Machine-learning estimates, not calculations

Crystal & Space group & System & Method & Remark & Result \\
\hline
AlN & - & germanium-on-aluminum substitution complexed with a molybdenum-on-aluminum substitution (GeAl–MoAl) & ML-estimated HSE & shallow levels aren't counted & (+3/+2) thermodynamic transition level above the valence band edge 1.39 eV \\
4H-SiC & P63mc & B on Si's site next to Pt on C's site & estimated HSE & - & binding energy Eb for B_Si^{-1} + Pt_C^{0} ⇌ (B_Si–Pt_C)^{-1} (positive if bound) 1.53 eV \\